Please note that all values here are machine-learned estimates of the indicated method's results, not actual calculations or measurements. Some random noise has been added.

Entry for substitutional Si located at the Ge(111)/W boundary (remark: an idealized interface): estimated r2SCAN segregation energy (energy change on moving the dopant from inside the semiconductor to its most stable interface site) = about 0.02 eV.
The estimated r2SCAN value of the bulk-to-interface segregation energy for the Au interstitial at the Ge(110) face beneath a layer of Ti (remark: an idealized interface) is about -3.69 eV.
For a system consisting of one N atom in an interstitial position at the interface between Mo (bcc) and Ge(111) (remark: an idealized interface), the estimated r2SCAN best-site segregation energy is -2.9 eV.
Note that the estimated r2SCAN dopant segregation energy (positive if the dopant prefers the semiconductor interior to every interface site) for one O atom in an interstitial position at the junction of YC2 and Si(110) (remark: an idealized interface) is 0.2 eV.
Q: What is the estimated r2SCAN interface segregation energy (referenced to the dopant inside the semiconductor, negative if the best interface site attracts it) for an extra Na atom between lattice sites at the interface between amorphous Al2O3 and Si3Ge(001) (remark: an idealized interface; a learned potential made the glass)? A: about -4.0 eV.
Estimated r2SCAN | the Sr (fcc)/Ge(001) heterointerface hosting one Fe atom in an interstitial position (remark: an idealized interface) | best-site segregation energy | about -1.71 eV
Question: For substitutional Sn at the buried interface of Er3Si5-covered Ge(001) (remark: an idealized interface), what is the segregation energy (best interface site versus semiconductor bulk, negative values favour pile-up) in estimated r2SCAN? Answer: -0.3 eV.
With estimated r2SCAN, the dopant segregation energy (positive if the dopant prefers the semiconductor interior to every interface site) for a single Ag interstitial at the ErS/Si(111) interface (remark: an idealized interface) is -3.1 eV.
In the case of a substitutional N atom placed at the Sn (white tin)-on-Ge(001) interface (remark: an idealized interface), the interface segregation energy from estimated r2SCAN is about -1.94 eV.
Estimated r2SCAN segregation energy (best interface site versus semiconductor bulk, negative values favour pile-up) for the PtGe (MnP type)/Si(111) interface with the Cr interstitial (remark: an idealized interface): -1.81 eV.
Method: estimated r2SCAN; property: solute segregation energy (energy with the dopant at its preferred interface site less that with it in the semiconductor); structure: substitutional Be on the Si site at the interface of Si(001) with an overlayer of ZrVSi (remark: an idealized interface); value: about -2.13 eV.
With the estimated r2SCAN functional, the best-site segregation energy (interface minus semiconductor interior) for Be substituting for Si sitting between the amorphous Al0.5Ca0.5O0.91N0.23 film and the Si3Ge(001) surface (remark: an idealized interface; a learned potential made the glass) works out to -1.2 eV.
The estimated r2SCAN functional places the interface segregation energy (referenced to the dopant inside the semiconductor, negative if the best interface site attracts it) for substitutional Sn sitting between the amorphous HfO2 film and the Si(001) surface (remark: an idealized interface; a learned potential made the glass) at about -0.1 eV.
Here the segregation energy (best interface site versus semiconductor bulk, negative values favour pile-up) for the N interstitial at the interface that Si(001) forms with TiAl2 (remark: an idealized interface) is given by estimated r2SCAN as about -2.8 eV.
Turning to an extra Ni atom between lattice sites at the interface that Si(110) forms with PtGe2 (remark: an idealized interface), the estimated r2SCAN interfacial segregation energy amounts to -1.5 eV.
Modelling substitutional Ga on the Ge site at the interface of Ge(001) with an overlayer of amorphous Ga2O3 (remark: an idealized interface; a learned potential made the glass) with estimated r2SCAN, one finds that the interfacial segregation energy is about 0.19 eV.
Estimated r2SCAN | a single Sc interstitial at the Si(110) face beneath a layer of Ca5Ge3 (relaxed from COD 1525750) (remark: an idealized interface) | best-site segregation energy | about -1.2 eV
